(111) Zn2Be8Se7S3 surface (space group P2) | ML-r²SCAN+rVV10 | IP 6.28 eV
(01-11) FrFeMo2O8 surface (space group P-3) | ML-DFT-r2SCAN | IP 7.08 eV
(103) H8SO3 surface (space group P4/mmm) | ML-DFT-r2SCAN | IP 5.87 eV
Y6MoO12 (space group R-3), (10-14) surface | ML-r²SCAN+rVV10 | IP 5.52 eV
(021) FeV3O8 surface (space group Cm) | ML-r²SCAN+U+rVV10 | IP 5.94 eV
(110) Cs2NaGe3As surface (space group P2_13) | ML-DFT-r2SCAN | IP 2.76 eV
(110) Bi2TbScO6 surface (space group P-1) | ML-DFT-r2SCAN (remark: 4f levels left out) | IP 5.07 eV
ScAl7P8 (space group P3m1), (11-22) surface | ML-r²SCAN+rVV10 | IP 5.73 eV
(001) HgGeSe3 surface (space group Pnma) | ML-DFT-r2SCAN | IP 5.78 eV
indium arsenate (InAsO4) (space group I4_1/amd), (001) facet | ML-DFT-r2SCAN | IP 8.19 eV
(010) Na2HfS3 surface (space group Fddd) | ML-r²SCAN+rVV10 | IP 5.54 eV
BiSiS3 (space group Pmc21), (110) surface | ML-r²SCAN+rVV10 | IP 5.77 eV
(110) Ca5SnS6 surface (space group C2/m) | ML-DFT-r2SCAN | IP 4.61 eV
(110) Be3Zn3SnO8 surface (space group I-42m) | ML-DFT-PBEsol | IP 6.50 eV
(011) Ag3SbS4 surface (space group Pmn2_1) | ML-r²SCAN+rVV10 | IP 5.73 eV
(212) BeIn4Bi14Se28 surface (space group P-42_1c) | ML-r²SCAN+D4 | IP 5.32 eV
MgTeO4 (space group Cmmm), (010) surface | ML-DFT-r2SCAN | IP 7.85 eV
magnesium selenide (MgSe) (space group Fm-3m), (100) facet | ML-r²SCAN+rVV10 | IP 5.53 eV
tin diselenide (SnSe2) (space group Pnma), (001) facet | ML-r²SCAN+rVV10 | IP 5.98 eV
(110) Sr2SnSiAs4 surface (space group C2/c) | ML-DFT-r2SCAN | IP 4.01 eV
(011) Ca3Y6ZrTi2O18 surface (space group P2_12_12_1) | ML-DFT-r2SCAN | IP 5.47 eV
(110) Cs2AgI surface (space group Fm-3m) | ML-r²SCAN+D4 | IP 3.63 eV
(010) C15H15BrO3 surface (space group P2_1/c) | ML-r²SCAN+rVV10 | IP 5.33 eV
Y2MgVO6 (space group C2/m), (001) surface | ML-r²SCAN+U | IP 3.56 eV
(001) C11H10N2O3 surface (space group P2_1/m) | ML-r²SCAN+rVV10 | IP 5.51 eV
(001) RbCuTe surface (space group P4/nmm) | ML-r²SCAN+rVV10 | IP 1.53 eV
silver nitrate (AgNO3) (space group R-3c), (10-14) facet | ML-DFT-r2SCAN | IP 6.31 eV
(111) B3ScO6 surface (space group Ia-3) | ML-DFT-r2SCAN | IP 7.29 eV
(110) HfRePbBrCl9 surface (space group P-1) | ML-r²SCAN+rVV10 | IP 6.87 eV
NaMgSF (space group Pnma), (101) surface | ML-DFT-r2SCAN | IP 4.90 eV
(10-1) NaBi2TaTe2O10 surface (space group P-1) | ML-DFT-r2SCAN | IP 5.55 eV
(201) La2NI3 surface (space group Cmme) | ML-DFT-r2SCAN | IP 5.79 eV